# Predictions of a model fitted to DFT for real and hypothetical materials

crystal & space group & method & predicted band gap [eV] \\
\hline
Cu$_3$Y$_7$ & P2$_1$, #4 & ML-DFT-r2SCAN & 0.0 \\
Li3AlTe3 & Cmc21 & ML-r²SCAN+rVV10 & 2.7 \\
AlGeMn$_4$Sn & P3m1, #156 & ML-DFT-r2SCAN & 0.0 \\
CsLaO$_8$S$_2$ & P$\bar{3}$, #147 & ML-DFT-r2SCAN & 5.5 \\